Estimates for ideal, clean interfaces

ML-r2SCAN+rVV10 gives rhombohedral LiRhO2 (0001) on orthorhombic Cs2Se3 (110) a work of interfacial separation of 0.54 J/m^2.
ML-r2SCAN+rVV10 predicts that lead (001) in contact with ceria (110) (fluorite type) (remark: this method failed a lab check: a work of adhesion's change between two substrates) has a work of separation (WoS) of 0.8 J/m^2.
ML-r2SCAN+rVV10 predicts that Heusler Co2MnGe (100) on tetragonal Sr2ZnN2 (001) (remark: this method failed a lab check: work of separation) has a work of interfacial separation of 2.37 J/m^2.
ML-r2SCAN+rVV10 predicts that fcc palladium (111) on tetragonal AlGaAs2 (100) [zincblende (110)] (remark: this method failed a lab check: work of separation) has a work of interfacial separation of 2.5 J/m^2.
ML-r2SCAN+rVV10 gives cubic ruthenium monosilicide (110) on cubic SiGe (110) a work of interfacial separation of 2.94 J/m^2.
ML-r2SCAN+rVV10 predicts that C15 MgCu2 (100) on trigonal SrZn2P2 (0001) (remark: this method failed a lab check: work of separation) has a work of interfacial separation of 1.66 J/m^2.
ML-r2SCAN+rVV10 predicts that tetragonal hafnium dihydride (101) on tetragonal praseodymium oxychloride (001) (remark: this method failed a lab check: work of separation) has a work of interfacial separation of 0.4 J/m^2.
ML-r2SCAN+rVV10 gives R-3m CsICl2(10-11) on F-43m DyNiSb(110) a work of interfacial separation of 1.63 J/m^2.
ML-r2SCAN+rVV10 predicts that P-6m2 TaN(10-10) on Fm-3m HgPo(100) has a work of interfacial separation of 0.67 J/m^2.
ML-r2SCAN+rVV10 predicts that rhombohedral barium hexafluorostannate (10-10) on cubic beryllium selenide (100) has a work of interfacial separation of 0.84 J/m^2.
ML-r2SCAN+rVV10 gives Fm-3m Co(100) on P6422 TaSi2(0001) a work of interfacial separation of 5.13 J/m^2.
ML-r2SCAN+rVV10 predicts that hexagonal ZrNi3 (10-11) on tetragonal Ta2Ni (101) has a work of interfacial separation of 5.42 J/m^2.
ML-r2SCAN+rVV10 gives Fm-3m Co2FeSi(110) on Immm Li2PdO2(001) (remark: this method failed a lab check: work of separation) a work of interfacial separation of 1.13 J/m^2.
ML-r2SCAN+rVV10 predicts that cubic gallium antimonide (110) on tetragonal lead titanate (210) has a work of interfacial separation of 0.8 J/m^2.
ML-r2SCAN+rVV10 predicts that CsCl-type NdZn (100) on cubic copper(I) chloride (110) (remark: this method failed a lab check: work of separation) has a work of interfacial separation of 2.16 J/m^2.
ML-r2SCAN+rVV10 predicts that P42/mnm IrO2(100) on P-6m2 NbN(10-10) has a work of interfacial separation of 1.49 J/m^2.
ML-r2SCAN+rVV10 gives cubic niobium-germanium (100) on B2 VTc (110) a work of interfacial separation of 4.42 J/m^2.
ML-r2SCAN+rVV10 gives tetragonal Ga2AsP (001) [zincblende (100)] on cubic barium magnesium tungstate (100) a work of interfacial separation of 1.54 J/m^2.
ML-r2SCAN+rVV10 gives fcc gold (111) on tetragonal thorium oxytelluride (001) (remark: this method failed a lab check: work of separation) a work of interfacial separation of 0.67 J/m^2.
ML-r2SCAN+rVV10 predicts that P2/c YTaO4(001) on R-3 ZnPtF6(01-12) has a work of interfacial separation of 1.08 J/m^2.
ML-r2SCAN+rVV10 predicts that hexagonal zinc (10-10) on orthorhombic barium carbonate (001) (remark: this method failed a lab check: work of separation) has a work of interfacial separation of 0.34 J/m^2.
ML-r2SCAN+rVV10 predicts that cubic niobium monoxide (100) on hexagonal vanadium diboride (10-12) has a work of interfacial separation of 5.29 J/m^2.
ML-r2SCAN+rVV10 gives I4/mmm Y2BiO2(001) on Pm-3m NbIr3(111) a work of interfacial separation of 3.1 J/m^2.
ML-r2SCAN+rVV10 predicts that cubic rubidium calcium fluoride (110) on cubic copper tantalum selenide (110) has a work of interfacial separation of 0.58 J/m^2.